Estimated by a model fitted to DFT

hexagonal GaN(10-10) with a cubic Co(100) overlayer / ML-estimated r²SCAN+rVV10 (remark: this method failed a lab check: work of separation) / separation work 2.4 J/m^2
Cu(111)/SnO(001) (litharge structure) / ML-estimated r²SCAN+rVV10 (remark: this method failed a lab check: a work of adhesion's change between two substrates) / ideal work of separation (W_sep) 1.3 J/m^2
P6/mmm ThNi2(10-10) on P-43m Cu3TaS4(110) / ML-estimated r²SCAN+rVV10 (remark: this method failed a lab check: work of separation) / separation work 1.9 J/m^2
P21/m HfSe3(001) on R-3m B6O(0001) / ML-estimated r²SCAN+rVV10 / separation work 1.2 J/m^2
tetragonal ZnP2(001) with a cubic CoSi(100) overlayer / ML-estimated r²SCAN+rVV10 (remark: this method failed a lab check: work of separation) / separation work 1.5 J/m^2
cubic Mg2Sn(110) with a cubic CaF2(110) overlayer / ML-estimated r²SCAN+rVV10 / separation work 0.8 J/m^2
Fm-3m Ni(111) on P4/mbm Nb3B2(110) / ML-estimated r²SCAN+rVV10 / separation work 4.7 J/m^2
hexagonal Nb3Te4(10-10) with a tetragonal TiSb2(101) overlayer / ML-estimated r²SCAN+rVV10 / separation work 1.3 J/m^2
cubic Pd(110) with a cubic HoS(100) overlayer / ML-estimated r²SCAN+rVV10 / separation work 3 J/m^2
cubic Lu2Ti2O7(110) with a tetragonal Nb5Te4(100) overlayer / ML-estimated r²SCAN+rVV10 (remark: this method failed a lab check: work of separation) / separation work 0.9 J/m^2
rhombohedral Ca2AsI(10-11) with a cubic YMg(100) overlayer / ML-estimated r²SCAN+rVV10 (remark: this method failed a lab check: work of separation) / separation work 0.9 J/m^2
R-3m Ba3As2O8(0001) on P4/nmm NdOBr(001) / ML-estimated r²SCAN+rVV10 / separation work 0.2 J/m^2
I4/mmm Pt2Si(112) on Pm-3m Ca3SnO(110) / ML-estimated r²SCAN+rVV10 (remark: this method failed a lab check: work of separation) / separation work 2 J/m^2
cubic Sc3InN(110) with a rhombohedral PtCoO2(0001) overlayer / ML-estimated r²SCAN+rVV10 / separation work 5 J/m^2
hexagonal Ru(10-10) with a hexagonal ThNi2(0001) overlayer / ML-estimated r²SCAN+rVV10 / separation work 4.8 J/m^2
tetragonal MoSi2(101) with a cubic ErAs(100) overlayer / ML-estimated r²SCAN+rVV10 / separation work 1.8 J/m^2
cubic Cs2SnCl6(100) with an orthorhombic CdP2(100) overlayer / ML-estimated r²SCAN+rVV10 / separation work 0.2 J/m^2
tetragonal NbIr(110) with a hexagonal ZrTe(10-10) overlayer / ML-estimated r²SCAN+rVV10 / separation work 2.2 J/m^2
cubic LiTl(100) with a tetragonal In(110) overlayer / ML-estimated r²SCAN+rVV10 / separation work 1.3 J/m^2
P-6m2 ZrTe(10-10) on Pbca ZnAs(010) / ML-estimated r²SCAN+rVV10 (remark: this method failed a lab check: work of separation) / separation work 0.4 J/m^2
tetragonal V3S(100) with a hexagonal Hf5Ge3(10-10) overlayer / ML-estimated r²SCAN+rVV10 / separation work 4 J/m^2
trigonal Ag2F(10-10) with a hexagonal Ti2AlC(0001) overlayer / ML-estimated r²SCAN+rVV10 / separation work 4.4 J/m^2
cubic Cu3NbSe4(100) with a cubic LaCd(110) overlayer / ML-estimated r²SCAN+rVV10 (remark: this method failed a lab check: work of separation) / separation work 1.4 J/m^2
cubic AlP(110) with a hexagonal RhTe(10-10) overlayer / ML-estimated r²SCAN+rVV10 (remark: this method failed a lab check: work of separation) / separation work 1.4 J/m^2